ML-r2SCAN+rVV10 gives La0.58Al0.25Zr0.17O1.59 glass (remark: a learned potential made the glass) a formation energy of -3.62 eV/atom.

ML-r²SCAN predicts that glassy Co0.62B0.34Hf0.04 (remark: a learned potential made the glass) has a formation energy of -0.08 eV/atom.